According to ML-r2SCANh, orthorhombic Hf2CO6 [Pbcn] has an electronic permittivity of 3.90. According to ML-r2SCAN, tetragonal Ba(OH)Br·2H2O [P4/nmm] has an electronic permittivity by r2SCAN of 2.73. According to ML-r2SCAN, rhombohedral ordered Cd0.75Hg0.25Ga2Se2 [R-3m] has an electronic permittivity by r2SCAN of 7.92. According to ML-r2SCAN, triclinic Co9FeO20 [P-1] has an electronic permittivity by r2SCAN of 10.0. At the ML-r2SCAN and HSE06 level, NiAs2O6 [P-31m] shows an electronic permittivity of 3.82. At the ML-r2SCAN+U and HSE06 level, triclinic MnIn2Cl6 [P-1] shows an electronic permittivity of 3.52. At the ML-HSE06 level, Cs8TlPb8Br23 [Cm] shows an electronic permittivity of 4.03. According to ML-HSE06, monoclinic PtMoF7 [P21/m] has an electronic permittivity of 2.99.